Estimates, from a fitted model

Columns: ML-estimated thermal conductivity [W/(m K)]; ML-estimated bulk modulus [GPa]; ML-estimated average volume per atom [Å³ per atom]; ML-estimated melting temperature [K]
BaCuSb: 2.58, 49, 28.8, 1300
La1.4Bi0.6O3: 1.53, 78, 17.41, 1800
RbPb2I5: 0.334, 12, 40.7, 710
S0.97O0.03N2 (P2_1/c, no. 14): 4.69, 10, 16.34, 330
K3VSe4: 0.87, 18, 31.2, 980
TlPt2: 9.7, 160, 17.59, 1400
InSbAs (P2_1/c, no. 14): 2.22, 43, 27.2, 790
Tm5(SnSb)2: 9.1, 67, 26.6, 1900
SrCaZr2O6: 3.01, 150, 13.34, 2700
YFeN: 7.0, 150, 14.28, 2000
SrGa2SnS6 (R3, no. 146): 0.98, 39, 23.6, 1200
AgBO2 (P-3m1, no. 164): 3.35, 72, 11.73, 1100
SrYPbS3F: 1.17, 58, 22.9, 1500
Ca1.004Ni0.982Fe0.0055Co0.0055Mn0.003C2O6: 5.0, 100, 10.42, 1400
TiH4: 14.7, 69, 6.60, 700
LuV0.96Ru0.04O4 (I41/amd): 7.6, 150, 12.85, 2000
LiAl2AgS4: 1.59, 59, 20.4, 1300
SrGd2ZnO5: 1.83, 130, 13.67, 2000
SrCd3SnAs4: 1.08, 50, 25.6, 1100
SmAg3As2S8: 0.441, 37, 22.2, 910
Cs2SrTeI2Br6: 0.288, 12, 39.5, 760
Ta6Hg3Bi2O21: 1.34, 150, 13.09, 1600
ZnCrO2: 6.0, 140, 11.05, 1900
YAsPd: 2.38, 110, 19.29, 1800
NaLaHf2Zr2O10: 1.76, 150, 13.13, 2300
Mg0.58Tm0.001Mo1.419O4: 4.75, 140, 11.47, 1500
Mn0.8Ge0.2O2.16H0.32: 3.29, 130, 10.13, 1300
KY(SO4)2: 2.47, 47, 13.39, 1100
DyTl3: 33.5, 54, 25.5, 1200
Fe2Cu3O6: 5.8, 150, 10.47, 1400
Cd2YbBi2: 1.95, 43, 29.5, 880
HoSeAs: 2.38, 90, 21.7, 1900